Approximate values from a learned model for possibly hypothetical materials.

- ZrMo2N4 (Cmc21), (130) surface: ML-PBEsol work function Φ 3.87 eV
- Ga2Fe2CuRuPt6 (Cmme), (100) surface: ML-r2SCAN work function Φ 4.85 eV